non-crystalline scandium silicon zirconium oxynitride (Si/(Sc+Si+Zr) = 0.43, Zr/(Sc+Si+Zr) = 0.11, N/(N+O) = 0.49) by ML-r2SCAN+rVV10 (remark: a learned potential made the glass) => density 3.61 g/cm³
non-crystalline Te0.61Zn0.35Si0.04O1.65 by ML-r2SCAN meta-GGA (remark: a learned potential made the glass) => static dielectric constant 16.6
MgAlB4 (magnesium aluminum boride) (C2/m) by ML-r2SCAN+rVV10 => shear modulus 123 GPa
ML InSe in contact with PdBi2 by ML-r2SCAN+rVV10 with HSE06 band edges (remark: this method failed a lab check) => electron barrier 0.08 eV
ZrTaAl4 (F-43m), (110) surface by ML-r2SCAN meta-GGA => surface energy 1.69 J/m²
monolayer PdS2 on Sb(01-12) by ML-r2SCAN+rVV10 with HSE06 band edges (remark: this method failed a lab check) => electron barrier 0.48 eV
YTiC2 (yttrium titanium carbide) (Pnma), (102) surface plane by ML-r2SCAN meta-GGA => surface energy 1.72 J/m²
SrLaGe4N7 (P63mc) by ML-r2SCAN meta-GGA => electron effective mass 0.271 electron masses
Cs2MoC2O4S5 (Pna21) by ML-HSEsol => static dielectric constant 5.62
interface of InAs1−xPx (x = 0.3125) with Si0.0625Ge0.875Sn0.0625, strained to Ge (001) by ML-HSE06+SOC (remark: this method failed a lab check) => electron barrier from the first layer into the second 0.36 eV
bismuth arsenide (BiAs) (R3m) by ML-rev-vdW-DF2 => formation energy -0.03 eV per atom
La2AgZn4Ge3 (lanthanum silver zinc germanide) (P-4m2) by ML-DFT (PBEsol) => bulk modulus 85 GPa
non-crystalline Bi0.57Ge0.43O1.71 by ML-r2SCAN+rVV10 (remark: a learned potential made the glass) => density 7.00 g/cm³
non-crystalline Te0.27S0.73 by ML-r2SCAN+rVV10 (remark: a learned potential made the glass) => density 3.31 g/cm³
BaNb7S9 (barium niobium sulfide) (P4/mmm) by ML-r2SCAN meta-GGA => formation energy -1.38 eV per atom
non-crystalline Te0.59Al0.3Zn0.11O1.74 by ML-r2SCAN+rVV10 (remark: a learned potential made the glass) => formation energy -1.71 eV/atom
non-crystalline Ge0.05As0.59Se0.36 by an ML model of a learned potential => density 4.34 g/cm³
ZnSnF6 (01-12)/VFeSb (110) interface by ML-r2SCAN+rVV10 with HSE06 band edges => valence offset (film less substrate) -5.18 eV
C7H6AgN5 (P2_1/c) by ML-HSE06 hybrid DFT => predicted band gap 3.97 eV
gallium sesquitelluride (Ga2Te3) (I4_1md) by ML-r2SCAN and r2SCAN+rVV10 => static dielectric constant 9.4
hafnium diboride (HfB2) (P6/mmm), (21-30) surface plane by ML-DFT (PBEsol) => work function 4.06 eV
Zr2Nb2NiB (zirconium niobium nickel boride) (R-3m) by ML-r2SCAN meta-GGA => shear modulus 62 GPa
Ca4Cu2Sn3Ge3Pt8 (Fmm2) by ML-r2SCAN meta-GGA => shear modulus 31.4 GPa
Ba6CuAg (P-31c) by ML-r2SCAN meta-GGA => plasma frequency 1.44 eV
Zn3Se2S (Cc), Fe-for-Se substitution, growth conditions most conducive to defect formation by ML-r2SCAN with HSE06 band edges (remark: further charges may be stable) => formation energy with Fermi level in mid gap 2.25 eV
Tb3Sm12ScO24 (terbium samarium scandium oxide) (P31m), N-for-O substitution, growth conditions most conducive to defect formation by ML-r2SCAN with HSE06 band edges (remark: further charges may be stable) => formation energy with Fermi level in mid gap 1.43 eV
ZnIn2P2O10H2 (P2_1/c) by ML-r2SCAN+U => predicted band gap 3.76 eV
interface between W3Fe and a-ZrO2 by ML-r2SCAN meta-GGA (remark: a learned potential made the glass) => unrelaxed work of separation 3.20 J/m²
ThTcCo (Imma) by ML-r2SCAN meta-GGA => bulk modulus 146 GPa
non-crystalline Si0.72Sr0.21P0.07O1.82 by ML-r2SCAN+rVV10 (remark: a learned potential made the glass) => formation energy -3.02 eV/atom
Sc3AuS (scandium gold sulfide) (Pnma), (100) surface plane by ML-r2SCAN meta-GGA => work function 2.84 eV
KTaO3 (R-3) by ML-HSE06 hybrid DFT => electronic permittivity 3.22